Zn5Cu5C2N4 [P21] by ML-r2SCAN meta-GGA => shear elastic modulus 46 GPa
LiAlVF6 [P312] by ML-HSE06 hybrid DFT => high-frequency relative permittivity 2.1
Hf4Nb2Pt6In4GeSb [C2], neutral In vacancy, In-rich by ML-r2SCAN meta-GGA => formation energy E_f 3.3 eV
tetragonal YB4(100)/cubic GaN(110) Schottky contact by ML-r2SCAN+rVV10 with HSE06 band edges (remark: this method failed a lab check) => electron injection barrier 0.7 eV